formula, symmetry, method, bulk modulus B0 [GPa]
CaTa₁₅As₁₆, #8, ML-r2SCAN, 154
Y₃Po₆Sb₁₀N₃, #166, ML-r2SCAN+rVV10, 36.0
Ba₅La₃Te₈, #166, ML-r2SCAN, 40.1
K₂Na₂SnSi₁₁Ba₁₀P₂, #1, ML-r2SCAN, 31.5
Ca4Bi3Ga(P2O7)4, P1, ML-r2SCAN+U, 60
La₂Ag₃Au, #99, ML-r2SCAN, 68
Zr₃RhAu₂Zn₃, #189, ML-r2SCAN, 142
TiNb₃Cr₄Ni₄Rh₄, #47, ML-r2SCAN, 195
Ti₂CrSi, #11, ML-r2SCAN, 124
Sc5Rh2Cl6, I4/mmm, ML-r2SCAN, 27.0
Ba₄YZn₅, #2, ML-r2SCAN, 24.0
BaScPaCdSn, P63mc, ML-r2SCAN+rVV10, 49.2
Cs5AlF14, C2/m, ML-r2SCAN+rVV10, 22.4
Am₅Zn₂O₂, #46, ML-r2SCAN+rVV10, 57
MoB₃As₅, #186, ML-r2SCAN, 134
CoCrTe₆, #148, ML-r2SCAN, 45.0
Ca₂PdSn₂, #12, ML-r2SCAN, 56
PtAg₄Hf₂, #65, ML-r2SCAN, 129
ZnMgS2, Pmc21, ML-r2SCAN, 68
TiRh₂P₂, #164, ML-r2SCAN, 191
MgScAgGa, #216, ML-r2SCAN, 79
Y₃Pd₂Zn₄, #18, ML-r2SCAN, 85
Ga₃B₂Ir₁₅C, #119, ML-r2SCAN, 317
MgAu₅Te, #123, ML-r2SCAN, 99